Approximate values: calculated results with some random noise added.

Approximate r²SCAN predicts the upper bound on the 3D migration barrier for Crᵢ diffusion in α-quartz GeO₂ (2+ charge state, unpaired electrons: 4) to be 1.47 eV.
The approximate r²SCAN result for the upper bound on the 3D migration barrier of Mnᵢ diffusion in tetragonal SnO (2+ charge state, unpaired electrons: 5) is about 1.06 eV.
Using approximate r²SCAN, we find that the upper limit of the migration energy within the (1 0 0) plane for Pdᵢ diffusion in β-Ga₂O₃ (2+ charge state) is 1.95 eV.
We report the approximate r²SCAN upper bound on the 3D migration barrier for Niᵢ diffusion in wurtzite BeO (neutral charge state) as 1.60 eV.
The approximate r²SCAN functional places the upper bound on the 3D migration barrier for Sᵢ diffusion in AlN (aluminum nitride) (2- charge state) (remark: r2SCAN's barrier changed by +0.35 eV from the smaller supercell to the larger, so it may not be converged in the cell's size) at about 1.88 eV.
We consider Sᵢ diffusion in rhombohedral YOF (2+ charge state) (remark: In r2SCAN a form with the displaced host atom further from the guest, or the host further rearranged, lies up to 0.6 eV below the lowest compact form; In r2SCAN the search met a form with two or more host atoms on other elements' sites, 2.3 eV under the path's top), for which the approximate r²SCAN upper bound on the 3D migration barrier is about 3.5 eV.
Result for C migration by the vacancy mechanism in La2O3 (P-3m1, hexagonal, on O's site, paired with a vacancy of O, charge 0), approximate r²SCAN level, upper bound on the 3D migration barrier: about 0.78 eV.
Next is Cuᵢ diffusion in monoclinic HfO₂ (1+ charge state), where approximate r²SCAN puts the upper bound on the 3D migration barrier at 2.2 eV.
As for Pdᵢ diffusion in AlN (aluminum nitride) (neutral charge state), the upper bound on the 3D migration barrier with approximate r²SCAN comes out at 1.7 eV.
Entry for Sbᵢ diffusion in monoclinic ZrO₂ (5+ charge state) (remark: r2SCAN's barrier changed by -0.31 eV from the smaller supercell to the larger, so it may not be converged in the cell's size): approximate r²SCAN upper bound on the 3D migration barrier = 3.0 eV.
We report the approximate r²SCAN upper bound on the 3D migration barrier for In migration by the interstitial mechanism in LiTaO3 (R3c, rhombohedral, charge +3) as 4.4 eV.
Q: What is the approximate r²SCAN upper bound on the 3D migration barrier for Sr migration by the vacancy mechanism in HfO2 (P21/c, monoclinic, on Hf's site, paired with a vacancy of Hf, charge -6) (remark: The guest and the vacancy have formal charges of one sign, so they may repel, and be kept together only by the definition)? A: about 4.35 eV.
For Taᵢ diffusion in monoclinic HfO₂ (5+ charge state), the approximate r²SCAN upper bound on the 3D migration barrier is about 3.05 eV.
The table lists the approximate r²SCAN upper bound on the 3D migration barrier for Cr migration by the interstitial mechanism in AlN (P63mc, wurtzite, charge +3, unpaired electrons: 3) as about 2.37 eV.
Entry for Pdᵢ diffusion in θ-Al₂O₃ (neutral charge state): approximate r²SCAN upper limit of the migration energy within the (2 0 1̄) plane = about 2.56 eV.
Density functional theory with approximate r²SCAN puts the upper bound on the 3D migration barrier for Pdᵢ diffusion in corundum Al₂O₃ (neutral charge state) at about 2.1 eV.
